compound	symmetry	system	functional	remark	result
amorphous Zr36Ti34Si18Nb12 oxide	-	-	ML-r2SCAN+rVV10	a learned potential made the glass	energy of formation ΔEf -3.3 eV/atom
AlCuO₂	R3̄m	magnesium substitutional on aluminum	ML-DD-RSH-CAM	further charges may be stable	charge-state transition level (0/-) referenced to the VBM 0.6 eV
Ta₁₉Te₃₄Se₂₄S₂₃ glass (at.%)	-	-	ML-r2SCAN with HSE06's shift	a learned potential made the glass; this method failed a lab check	estimated optical band gap (Tauc) 1.1 eV
B₁₂C₈Hf₆Mo₉Ti₅	Pmm2	-	ML-DFT (r2SCAN)	-	estimated band gap 0.0 eV
GeO₄Sr₂	Fddd	fluorine substitutional on oxygen, in the growth that favours it most	ML-r2SCAN with HSE06 band edges	further charges may be stable	ΔHf (EF = E_VBM + Eg/2) 0.7 eV
Mg3Sn on amorphous Al2O3	-	-	ML-DFT (r2SCAN)	a learned potential made the glass	unrelaxed work of separation 1.6 J/m2
KMoO₆Ta	P2₁/c	-	ML-DFT (r2SCAN)	-	estimated band gap 3.4 eV
Be₂₀H₁₃I	R3̄	-	ML-r2SCAN+rVV10	-	effective mass of holes 2.1 m_e